# Learned estimates of DFT results for possibly hypothetical materials (not calculations)

Q: What does ML-r²SCAN give for Mg3Nb9V6Ga [I4/mmm, no. 139]?
A: The cohesive energy is 4.98 eV atom⁻¹.

Q: What does ML-r²SCAN give for NbPd3Si [P4/mbm, no. 127]?
A: The cohesive energy is 5.20 eV atom⁻¹.

Q: What does ML-r²SCAN give for Y3PdAgTeIn3 [P-6, no. 174]?
A: The cohesive energy is 4.02 eV atom⁻¹.

Task: estimate the ML-r2SCAN+rVV10 result for FrBaP [P-421m, no. 113].
Answer: cohesive energy 3.03 eV atom⁻¹

Q: What does ML-r2SCAN+rVV10 give for MnGa31As31Te [R3m, no. 160]?
A: The cohesive energy is 3.47 eV atom⁻¹.

Q: What does ML-r²SCAN give for Sr5Cd7GaAs14 [Fddd]?
A: The cohesive energy is 2.83 eV atom⁻¹.

Q: What does ML-r²SCAN give for Cu2InAl3 [P-4m2]?
A: The cohesive energy is 3.61 eV atom⁻¹.

Task: estimate the ML-r2SCAN+rVV10 result for Cs2Ba3Ga4O11 [P-31m].
Answer: cohesive energy 4.84 eV atom⁻¹

Task: estimate the ML-r²SCAN result for Hf2CO [R-3m, no. 166].
Answer: cohesive energy 7.69 eV atom⁻¹

Task: estimate the ML-r²SCAN result for Pt4Au5Ge [Amm2, no. 38].
Answer: cohesive energy 4.43 eV atom⁻¹

Task: estimate the ML-r2SCAN+rVV10 result for Nb5AgAs2 [Pmmn, no. 59].
Answer: cohesive energy 5.72 eV atom⁻¹

Task: estimate the ML-r²SCAN result for Nb2VW2AuAl2 [C2, no. 5].
Answer: cohesive energy 5.76 eV atom⁻¹

Task: estimate the ML-r2SCAN+rVV10 result for NbTi5N6 [C2/m, no. 12].
Answer: cohesive energy 6.96 eV atom⁻¹

Task: estimate the ML-r²SCAN result for Ba2SiF8 [P21/c].
Answer: cohesive energy 5.40 eV atom⁻¹

Task: estimate the ML-r²SCAN result for Mg2CrPt5B2 [P4/mbm, no. 127].
Answer: cohesive energy 5.40 eV atom⁻¹

Q: What does ML-r2SCAN+rVV10 give for Pd5Sn4 [P3, no. 143]?
A: The cohesive energy is 4.50 eV atom⁻¹.